Machine-learning estimates, not calculations

At the surrogate r2SCAN+rVV10 level, BaPd(111) with an Y2C(0001) overlayer shows a work of separation of 1.62 J/m².
According to surrogate r2SCAN+rVV10, Na2PtO2(011) with a Co2Al9(101) overlayer (remark: this method failed a lab check: work of separation) has a work of separation of 1.15 J/m².
According to surrogate r2SCAN+rVV10, Fm-3m Pd(110) on Pm-3m Ba3SnO(100) has a work of separation of 3.12 J/m².
According to surrogate r2SCAN+rVV10, Cc Cu2SnS3(010) on R-3m NaLuS2(10-14) has a work of separation of 0.78 J/m².
At the surrogate r2SCAN+rVV10 level, Cmc21 Si2N2O(100) on P3121 GeO2(10-10) shows a work of separation of 4.51 J/m².
According to surrogate r2SCAN+rVV10, ScB12(110) with a Rh(110) overlayer has a work of separation of 5.12 J/m².
According to surrogate r2SCAN+rVV10, BaHBr(001) with a ZrSiO4(110) overlayer has a work of separation of 0.44 J/m².
At the surrogate r2SCAN+rVV10 level, Ca(001) on top of MnP-type NiSi(210) (remark: this method has passed no lab check, and failed one on pairs that react) shows a work of separation of 2.47 J/m².
At the surrogate r2SCAN+rVV10 level, Im-3m Nb(110) on P-4m2 InGaP2(112) [zincblende (110)] (remark: this method failed a lab check: work of separation) shows a work of separation of 2.79 J/m².
According to surrogate r2SCAN+rVV10, Pa-3 PdSb2(100) on Fm-3m KBr(100) (remark: this method failed a lab check: work of separation) has a work of separation of 0.26 J/m².
According to surrogate r2SCAN+rVV10, SrP(10-10) with an Al(100) overlayer (remark: this method failed a lab check: work of separation) has a work of separation of 1.25 J/m².
At the surrogate r2SCAN+rVV10 level, Li2S(110) with a NdPt2(110) overlayer (remark: this method failed a lab check: work of separation) shows a work of separation of 1.21 J/m².